Estimates, from a fitted model

# ML-estimated volume per atom [Å³]; ML-estimated shear modulus [GPa]; ML-estimated Debye temperature [kelvin]; ML-estimated compression modulus [gigapascals]; ML-estimated highest phonon frequency ω_max [cm⁻¹]
Ba2Zn7NiTe9O28, 15.57 23.3 279 49.3 770
Ca4Ni4SCl2F18, 14.02 26.3 374 55 680
NaCaP3S9, 23.1 11.9 249 24.3 600
Li2Cu4H3, 9.16 38.9 399 74 1000
Tb4ZnGa12, 19.15 47.3 305 77 230
Hf5Si3, 18.22 97 354 146 390
MgCrSe4, 22.2 25.0 253 52 320
ErSiNSe2, 21.1 26.9 249 50.1 870